Estimated by a model fitted to DFT

monoclinic HfO2 (P21/c), Si on Hf's site next to Te on O's site
functional: ML-estimated DFT-HSE06
association energy for (Si_Hf-Te_O)⁺⁸ from Si_Hf⁰ + Te_O⁺⁸ (positive if bound): 2.84 eV